Estimates, from a fitted model

For each compound: ML-estimated atomic volume [Å³ per atom]; ML-estimated highest phonon frequency [cm⁻¹]
EuPS0.04O3.96 is 11.89 1022
YbSi2Ru2 is 16.16 431
PFeH2O5 (P-1, #2) is 9.65 2946
Sr2GdNbO6 is 14.25 763
BaK2V2Ni3O10 (R-3m, #166) is 13.66 896
Sr4Cr2N4O is 16.56 863
BaEu3Ni2Ag3Sb5 is 25.2 186
RhSiH9C3Br2O is 12.97 3058
InP0.1Sb0.9 (F-43m) is 33.1 272
Ga2RhK4Cl7O4 is 23.2 757
Hf2ON2 is 12.50 753
RbH4SNO4 is 12.03 2989
MgTa2Cr2O12 is 14.75 1048
Ba2GdPO6 is 14.62 905
Zn2PClO4 is 14.07 1197
ZrEu2Cu2Se5 is 23.2 211
W0.85Ru0.15 is 15.44 243
Eu3SiAgCl3O4 is 18.53 710
Nd4S3O4 is 18.61 497
NaNbSi3O9 is 13.29 1157
Cs2Co2Zn2Se3O11 is 16.31 833
BaV2(AsO5)2 is 13.34 1006
C8H2Br4Na2O6Pb is 16.81 2766
ZrZnB2H8Cl6O is 16.46 2529